Tl (0001)/HfSi<sub>2</sub> (101) interface by ML-r2SCAN+rVV10 (remark: this method failed a lab check) → work of separation 1.20 J/m²
AgMg(110) on N-ended TaN(0001) (tungsten carbide structure) by ML-r2SCAN+rVV10 (remark: this method failed a lab check) → work of separation 3.12 J/m²
Ni (111)/KTaO<sub>3</sub> (110) interface by ML-r2SCAN+rVV10 (remark: this method failed a lab check) → work of separation 1.12 J/m²
Sr (111)/MoSi<sub>2</sub> (001) interface by ML-r2SCAN+rVV10 (remark: this method failed a lab check) → work of separation 2.18 J/m²
Re (0001)/Ni<sub>2</sub>B (112) interface by ML-r2SCAN+rVV10 (remark: this method failed a lab check) → work of separation 4.82 J/m²
Co (0001)/HfGeO<sub>4</sub> (112) interface by ML-r2SCAN+rVV10 (remark: this method failed a lab check) → work of separation 1.91 J/m²
Re (0001)/LaOCl (001) interface by ML-r2SCAN+rVV10 (remark: this method failed a lab check) → work of separation 0.59 J/m²
Sr (001)/YAlO<sub>3</sub> (010) interface by ML-r2SCAN+rVV10 (remark: this method failed a lab check) → work of separation 2.24 J/m²